# Predictions of a model fitted to DFT for materials that may not exist (not calculations)

Q: What does ML-r2SCAN with HSE06's shift give for amorphous Zr59B41 oxynitride with 60% N (remark: a learned potential made the glass; this method failed a lab check)?
A: The refractive index (633 nm) is 2.406.

Q: What does ML-r2SCAN+rVV10 with HSE06 band edges give for a Zn-on-Hg antisite (Zn_{Hg}) in ZnHg₂Te₃ (Cmc2₁) (Δμ at the growth limit of lowest defect ΔH_f) (remark: further charges may be stable)?
A: The E_f(q = 0, E_F = E_VBM) is 0.00 eV.

Q: What does ML-r²SCAN give for ZrTa16Al3Zn4 (P4/n)?
A: The rms Fermi velocity ⟨v_F²⟩^(1/2) is 2.72 ×10⁵ m/s.

Q: What does ML-r2SCAN+rVV10 give for Ga₅Ag₃S₂Br₁₄ (P2₁/m)?
A: The maximum phonon wavenumber is 383 cm^-1.